ML-r²SCAN predicts that La3Mg6AgSnRh (R-3m) has a lowest volume plasmon energy Ep of 11 eV.
ML-r2SCAN+rVV10 predicts that Ca6MgIr (C2/m) has a lowest volume plasmon energy Ep of 9 eV.
ML-r²SCAN predicts that Mg2CuSi2 (C2/m) has a lowest volume plasmon energy Ep of 16 eV.
ML-r²SCAN predicts that Y11Mg2Ti20Pt4 (P3) has a lowest volume plasmon energy Ep of 14 eV.
ML-r²SCAN predicts that LaTb2NbGe3B4 (R3m) has a lowest volume plasmon energy Ep of 17 eV.
ML-r²SCAN gives CaCu4O3 (Pmmm) a lowest volume plasmon energy Ep of 6 eV.
ML-r2SCAN+rVV10 gives Ba2AgS3 (Immm) a lowest volume plasmon energy Ep of 1 eV.
ML-r²SCAN predicts that YCu3Ga2 (P6/mmm) has a lowest volume plasmon energy Ep of 14 eV.
ML-r²SCAN predicts that Zr4Ta8Al7Ag (P2/m) has a lowest volume plasmon energy Ep of 18 eV.
ML-r²SCAN gives In2CuP (P21/m) a lowest volume plasmon energy Ep of 13 eV.
ML-r²SCAN gives SrNbGe3 (P63/mmc) a lowest volume plasmon energy Ep of 16 eV.
ML-r²SCAN predicts that PdCu2Zn (P3212) has a lowest volume plasmon energy Ep of 11 eV.
ML-r²SCAN gives CoPd5Te4 (I222) a lowest volume plasmon energy Ep of 17 eV.
ML-r²SCAN gives Sr2Ir3AuGe4 (P-4m2) a lowest volume plasmon energy Ep of 15 eV.
ML-r²SCAN predicts that La2AgO2 (I4/mmm) has a lowest volume plasmon energy Ep of 2 eV.
ML-r²SCAN predicts that LiMg3Rh2 (I-4) has a lowest volume plasmon energy Ep of 11 eV.